ordered Rb2Zn0.125Hg0.875F4 (#47) / ML-r²SCAN0 / D_calc 5.22 g/cm3
BaScIr (Pnma) / ML-r2SCAN / spectral width of the hyperbolic regime 0.000 eV
Ba5Te8 (#189) / ML-r²SCAN+rVV10 / energy of cohesion 3.96 eV per atom
Rh2TiIn (#123) / ML-r2SCAN / imaginary permittivity ε″ at 633 nm 20.2
Li2CuRuF8 (P21/c) / ML-r²SCAN + SOC / valence-band spin-splitting coefficient α 0.0000 eV Å
SrMg4Zn3O8 (R-3) / ML-r2SCAN / hole polaron binding energy 356 meV
CuCd3O4 (#221) / ML-r2SCAN / elastic tensor component C11 232 GPa
AgNiF3 (Pnma) / ML-r²SCAN+U and HSE06 / sub-bandgap reflectance 0.0610